Surrogate-model predictions

Crystal	Theory	Work of interfacial separation [J/m²]
monoclinic HgCdO$_2$(100) with a tetragonal HgCdTe$_2$(100) [zincblende (110)] overlayer	ML-r²SCAN+rVV10	0.71
rhombohedral Ni$_3$S$_2$(10$\bar{1}$1) with a tetragonal Y$_2$BiO$_2$(001) overlayer	ML-r²SCAN+rVV10	2.46